Machine-learning estimates, not calculations

When hexagonal YInO3 (10-10)/cubic HfPdSn (100) is calculated with ML-r²SCAN+rVV10, the W_sep is 2.31 J/m2. We ran ML-r²SCAN+rVV10 on Pnnm CrB4(100) on I41/a BaWO4(101) (remark: this method failed a lab check: work of separation) and found that its W_sep is 1.64 J/m2. When cubic YRh2 (100)/tetragonal Y2BiO2 (001) is calculated with ML-r²SCAN+rVV10, the W_sep is 2.89 J/m2. We ran ML-r²SCAN+rVV10 on hexagonal Co (0001)/cubic YPtSb (100) (remark: this method failed a lab check: work of separation) and found that its W_sep is 2.02 J/m2. When cubic LaTe (100)/trigonal GeO2 (01-11) is calculated with ML-r²SCAN+rVV10 (remark: this method failed a lab check: work of separation), the W_sep is 3.19 J/m2. When cubic LaPb3 (111)/cubic NiAl (111) is calculated with ML-r²SCAN+rVV10, the W_sep is 2.26 J/m2. When orthorhombic YCuS2 (001)/trigonal Nd2O2S (0001) is calculated with ML-r²SCAN+rVV10, the W_sep is 0.65 J/m2. When cubic BP (110)/trigonal HfS2 (0001) is calculated with ML-r²SCAN+rVV10, the W_sep is 0.29 J/m2. When tetragonal Ni3P (110)/cubic Xe (111) is calculated with ML-r²SCAN+rVV10 (remark: this method failed a lab check: work of separation), the W_sep is 0.26 J/m2. We ran ML-r²SCAN+rVV10 on cubic TmAu (100)/monoclinic Sr2Ru3O10 (10-1) and found that its W_sep is 5.17 J/m2. When Mo (110) deposited on V-terminated V2AlC (0001) is calculated with ML-r²SCAN+rVV10 (remark: this method has passed no lab check, and failed one on pairs that react), the W_sep is 5.88 J/m2. When trigonal PbSb2O6 (10-11)/rhombohedral NaN3 (01-12) is calculated with ML-r²SCAN+rVV10, the W_sep is 0.74 J/m2. When cubic NiSi2 (111)/cubic TmAu (110) is calculated with ML-r²SCAN+rVV10, the W_sep is 2.61 J/m2. We ran ML-r²SCAN+rVV10 on F-43m BeTe(100) on I-4 ZnGa2Se4(100) and found that its W_sep is 0.58 J/m2. When tetragonal Pt2Si (101)/monoclinic CoGe (110) is calculated with ML-r²SCAN+rVV10, the W_sep is 2.86 J/m2. When cubic NdCd (111)/monoclinic Nb2Se (100) is calculated with ML-r²SCAN+rVV10, the W_sep is 1.91 J/m2. We ran ML-r²SCAN+rVV10 on cubic NbFeSb (110)/tetragonal CuAlTe2 (110) and found that its W_sep is 2.03 J/m2. When monoclinic MoO2 (100)/orthorhombic TaB (111) is calculated with ML-r²SCAN+rVV10, the W_sep is 2.63 J/m2. We ran ML-r²SCAN+rVV10 on hexagonal Li3P (0001)/cubic InP (111)B and found that its W_sep is 1.1 J/m2. When rhombohedral Bi (0001)/tetragonal La2O2Te (101) is calculated with ML-r²SCAN+rVV10 (remark: this method failed a lab check: work of separation), the W_sep is 0.4 J/m2. We ran ML-r²SCAN+rVV10 on tetragonal RuO2 (110)/orthorhombic Rh2S3 (100) (remark: this method failed a lab check: work of separation) and found that its W_sep is 1.46 J/m2. When orthorhombic HfSi2 (001)/cubic Nb3Te (110) is calculated with ML-r²SCAN+rVV10, the W_sep is 4.4 J/m2. We ran ML-r²SCAN+rVV10 on cubic InTe (110)/orthorhombic Sr2In2O5 (100) (remark: this method failed a lab check: work of separation) and found that its W_sep is 1.88 J/m2. When cubic YP (100)/tetragonal KrF2 (101) is calculated with ML-r²SCAN+rVV10 (remark: this method failed a lab check: work of separation), the W_sep is 4.4 J/m2. We ran ML-r²SCAN+rVV10 on cubic Fe (110)/cubic NaBr (100) (remark: this method failed a lab check: work of separation) and found that its W_sep is 0.37 J/m2. When Pnma NiSi(011) on Pm-3m MgAu(100) is calculated with ML-r²SCAN+rVV10, the W_sep is 2.55 J/m2. We ran ML-r²SCAN+rVV10 on cubic Pd (111)/hexagonal AuSn (10-11) and found that its W_sep is 3.01 J/m2. We ran ML-r²SCAN+rVV10 on cubic Ag (111)/tetragonal Nb4O5 (101) and found that its W_sep is 1.42 J/m2. We ran ML-r²SCAN+rVV10 on cubic LaTe (100)/tetragonal Ba2OTe (001) (remark: this method failed a lab check: work of separation) and found that its W_sep is 0.38 J/m2. We ran ML-r²SCAN+rVV10 on R-3c LaAlO3(01-12) on Pm-3m K3AuO(100) and found that its W_sep is 0.79 J/m2. We ran ML-r²SCAN+rVV10 on Sb(0001) on Ru-ended RuSi(111) (caesium chloride structure) (remark: this method has passed no lab check, and failed one on pairs that react) and found that its W_sep is 1.92 J/m2. We ran ML-r²SCAN+rVV10 on cubic Pt (111)/trigonal SnSe2 (0001) (remark: this method failed a lab check: work of separation) and found that its W_sep is 1.64 J/m2.